Estimated by a model fitted to DFT

Sodium on the germanium site next to a chlorine interstitial in α-quartz GeO2 [P3121] was studied in estimated HSE06 (remark: shallow levels aren't counted), where its 0/-1 thermodynamic level (from VBM) equals 2.24 eV.

A complex of Cl occupying one C site and a single S atom replacing C at nearest-neighbour separation in 3C-SiC was studied in estimated HSE06 (remark: shallow levels aren't counted), where its ε(+2/+1) referenced to the valence band edge equals 1.95 eV.